Surrogate-model predictions for materials that may not exist.

At the ML-r2SCAN+U level, CaCu3Tc4O12 (space group Im-3) shows an E_form of -1.65 eV/atom. According to ML-r2SCAN with HSE06 band edges, Pt2Te3 deposited on Ga2AsP(001) (remark: this method failed a lab check) has an n-type SBH of 1.33 eV. At the ML-DFT-r2SCAN level, a tetragonal Zr2InSb3(001) slab (space group P-4m2) shows an E_surf of 0.74 J m-2. At the ML-DD-RSH-CAM with spin-orbit coupling level, tetragonal KZnGaP2 (space group I-4m2) shows a predicted band-gap energy of 1.48 eV. At the ML-r2SCAN+rVV10 level, ML phosphorene on a graphite electrode shows a work of adhesion W_adh for rigid separation of 0.34 J m-2. According to ML-r2SCAN and HSE06, monoclinic Y2ThGeON4 (space group C2/m) has an ε(0) of 26.7. According to ML-DFT-r2SCAN, a hexagonal Np3Si5(11-21) slab (space group P-62m) has an electron work function of 3.65 eV. At the ML-DFT-r2SCAN level, ScSi deposited on AlN(000-1) shows an interfacial energy γ of 1.84 J m-2. At the ML model of a dielectric-dependent hybrid + spin-orbit coupling level, β-Ga2O3/β-(AlxGa1−x)2O3 (x = 0.75) on a (010) β-Al0.75In0.25GaO3 substrate (remark: this method failed a lab check) shows a conduction band offset of β-Al1.5Ga0.5O3 with respect to β-Ga2O3 of 1.47 eV. At the ML-r2SCAN+rVV10 level, Ag(110)/CdSiAs2(101) (remark: this method failed a lab check) shows a work of interfacial separation of 1.20 J m-2. At the ML-DFT-HSE06 level, tetragonal MgAu2SnS4 (space group P-42m) shows a clamped-ion dielectric permittivity ε(∞) of 6.07. According to ML-r2SCAN with HSE06 band edges, an O interstitial (O_i) in orthorhombic Li2SrTa2O7 (space group Cmcm) (in the growth limit that most favours this defect) (remark: further charges may be stable) has a defect formation energy at mid-gap of 2.21 eV. According to ML-DFT-HSE06, AgInGeS4 (space group I-4) has a clamped-ion dielectric permittivity ε(∞) of 5.44. At the ML-DFT-r2SCAN level, triclinic MgZnGa2SiO6 (space group P1) (temperature: 300) shows a κL (avg., isotopically pure, 300 K, r2SCAN-BTE) of 8.0 W/(m K). At the ML-DD-RSH-CAM level, Hg on the Te site (Hg_Te) in tetragonal MgHgTe2 (space group P-4m2) (remark: further charges may be stable) shows a (0/-1) defect level above the top of the valence band of 1.70 eV. According to ML-DFT-r2SCAN, a (100)-oriented surface of cubic MoC (molybdenum monocarbide) (space group P213) has an E_surf of 1.79 J m-2. According to ML-DFT-r2SCAN, C28H30N4O2S2 (space group P-1) has a κL (avg., isotopically pure, 300 K, r2SCAN-BTE) of 1.57 W/(m K). At the ML-DFT-HSE06 level, a Li-for-Zn substitution (Li_Zn) in tetragonal Cu2ZnSnSe4 (CZTSe) (space group I-4) (remark: further charges may be stable) shows a (0/-1) defect level above the top of the valence band of 0.04 eV. According to ML-r2SCAN with HSE06 band edges, a Pm-for-Cd substitution (Pm_Cd) in monoclinic CuCdGaS3 (space group Cm) (in the growth limit that most favours this defect) (remark: further charges may be stable) has a defect formation energy at mid-gap of 1.42 eV. At the ML-r2SCAN+rVV10 level, monoclinic KW2O6F (space group C2) shows an E_form of -2.48 eV/atom. At the ML-r2SCAN, from the Fermi surface level, hexagonal ScWNi6 (space group P-6m2) shows an average Drude plasma frequency of 2.94 eV. According to ML-r2SCAN+rVV10, monoclinic TlIn5Se7 (space group P21/m) has an E_form of -0.67 eV/atom. At the ML-DD-RSH-CAM with spin-orbit coupling level, triclinic CaTh4(PO4)6 (space group P1) shows a predicted band-gap energy of 9.23 eV. According to ML-PBE0, Nd2W3O12 (space group Ia-3d) has a clamped-ion dielectric permittivity ε(∞) of 2.66. At the ML-r2SCAN+rVV10 with HSE06 band edges level, ML WSi2N4 on a Pt3Sn(111) electrode (remark: this method failed a lab check) shows an n-type SBH of 1.56 eV. At the ML-DFT-r2SCAN level, monoclinic Be2GaGeTiN5 (space group P21) shows a high-frequency dielectric constant ε∞ (r2SCAN) of 5.82. According to ML-DFT-r2SCAN, orthorhombic Ni3Ir2Ga3 (space group Cmmm) has a K0 of 219 GPa. According to ML-r2SCAN+rVV10 with HSE06 band edges, S vacancy in As2S3 (space group R-3m) (in the growth that favours it most) (remark: further charges may be stable) has a defect formation energy at mid-gap of 0.49 eV. At the ML-DFT-r2SCAN level, triclinic Ba3La2Se6 (space group P-1) shows an ε(0) of 14.7. At the ML-DFT-r2SCAN level, Ir/Bi site exchange in cubic Bi2Ir2O7 (bismuth iridate) (space group Fd-3m) (charge: 0) shows a ΔE for site exchange of a nearby atom pair of 2.70 eV. According to ML-DFT-r2SCAN, K in Ru at 400 K has a free energy change per solute atom on segregation from the bulk to grain boundaries of -1.78 eV. At the ML-r2SCAN+rVV10 with HSE06 band edges level, Mg on Sc's site in BaCuScTe2Se (space group Cmcm) (in the growth that favours it most) (remark: further charges may be stable) shows a defect formation energy at mid-gap of 0.23 eV.